Machine-learning estimates, not calculations

When Fm-3m Al(100) on R-3m RbLuS2(10-14) is calculated with estimated r²SCAN+rVV10 (remark: this method failed a lab check: work of separation), the ideal work of separation is 0.5 J/m².

We ran estimated r²SCAN+rVV10 on Pnma ThSe2(101) on Fm-3m Cs2TeCl6(110) and found that its ideal work of separation is 0.3 J/m².

We ran estimated r²SCAN+rVV10 on P4/nmm Ta2Se(001) on Fm-3m SrTe(100) (remark: this method failed a lab check: work of separation) and found that its ideal work of separation is 0.4 J/m².

When MnS(100) [Fm-3m] grown on Ca4Sb2O(001) [I4/mmm] is calculated with estimated r²SCAN+rVV10, the ideal work of separation is 0.6 J/m².

When V2AlC(0001) [P6_3/mmc] grown on LaOCl(001) [P4/nmm] is calculated with estimated r²SCAN+rVV10 (remark: this method failed a lab check: work of separation), the ideal work of separation is 1 J/m².

When WC(10-11) [P-6m2] grown on AlAs(110) [F-43m] is calculated with estimated r²SCAN+rVV10 (remark: this method failed a lab check: work of separation), the ideal work of separation is 2.3 J/m².

When Pm-3m BaMoO3(100) on P21/c MoO2(010) is calculated with estimated r²SCAN+rVV10, the ideal work of separation is 1.9 J/m².

When P4/mmm BaNb4O6(001) on Pm-3m CuAu3(111) is calculated with estimated r²SCAN+rVV10, the ideal work of separation is 1.4 J/m².

When P4/mmm MnPd(101) on P4/mmm BaNb4O6(100) is calculated with estimated r²SCAN+rVV10, the ideal work of separation is 2.4 J/m².

We ran estimated r²SCAN+rVV10 on V3S(110) [I-42m] grown on CaTi2O4(001) [Cmcm] and found that its ideal work of separation is 2 J/m².

When R-3 MnTiO3(0001) on P63/mmc MgMoN2(0001) is calculated with estimated r²SCAN+rVV10, the ideal work of separation is 2.9 J/m².

We ran estimated r²SCAN+rVV10 on Ce(001) on a Ti-terminated Ti5Si3(0001) (Mn5Si3 structure) substrate (remark: this method has passed no lab check, and failed one on pairs that react) and found that its ideal work of separation is 2.7 J/m².

When NbRh3(100) [Pm-3m] grown on SrZrO3(100) [Pm-3m] is calculated with estimated r²SCAN+rVV10 (remark: this method failed a lab check: work of separation), the ideal work of separation is 1.9 J/m².

We ran estimated r²SCAN+rVV10 on NbB2(0001) [P6/mmm] grown on Ti3B4(001) [Immm] and found that its ideal work of separation is 4.3 J/m².

When Au(110) [Fm-3m] grown on NiSi(011) [Pnma] is calculated with estimated r²SCAN+rVV10, the ideal work of separation is 2.5 J/m².

We ran estimated r²SCAN+rVV10 on Ag(100) [Fm-3m] grown on AlInAs2(112) [P-4m2] [zincblende (110)] (remark: this method failed a lab check: work of separation) and found that its ideal work of separation is 1.2 J/m².